# Surrogate-model predictions for real and hypothetical materials

When Ba8Mg2CuHgRh (space group R-3m) is calculated with ML-r2SCAN, the compression modulus is 15.0 GPa.
When monoclinic InScLa2S6(10-1) (space group P21/c) (from the bulk band edges) is calculated with ML-HSE06, the IP is 6.39 eV.
When triclinic C4H12N2O8P2Li2 (space group P-1) is calculated with ML-r2SCAN+rVV10, the mh* is 15.5 m_0.
When hexagonal CsN2C12 (space group P6/m) is calculated with ML-r2SCAN, quasi-harmonic to first order, the r²SCAN orientation-averaged coefficient of linear thermal expansion at room temperature is 12.1 ×10⁻⁶ K⁻¹.
We ran ML-r2SCAN on GdSc2Ni (space group Pnma) and found that its free-carrier plasma frequency is 1.66 eV.
We ran ML-HSE06 with spin–orbit coupling on the GaAs/In0.125Al0.5Ga0.375As0.625P0.375 heterojunction on a (001) GaAs substrate (remark: this method failed a lab check) and found that its valence band offset Ev(GaAs) − Ev(In0.125Al0.5Ga0.375As0.625P0.375) is 0.42 eV.
We ran ML-r2SCAN on rhombohedral barium hexafluoroplumbate (BaPbF6) (space group R-3m) (remark: without LO-TO splitting) and found that its ω_max(Γ) is 518 cm^-1.
We ran ML-r2SCAN+U on triclinic W4Ru2Mn3Cs3O24 (space group P-1) and found that its shear elastic modulus is 26.8 GPa.
When Sn and Er on each other's sites in Y5Er5Sn3Pt3 (space group P63/mcm) (charge: 0) is calculated with ML-r2SCAN, the defect formation energy E_form of a closely spaced antisite pair is 2.57 eV.
We ran ML-r2SCAN on ScNiSi deposited on 3C-SiC(001) and found that its interface energy is 1.94 J/m2.
When DyTm3CoSO9 (space group P21/c) (at 300 K) is calculated with ML-r2SCAN, the κL (isotopically pure) is 2.77 W/m·K.
We ran ML-r2SCAN+rVV10 on triclinic C6H13NO3 (space group P-1) and found that its predicted VBM–CBM gap is 5.55 eV.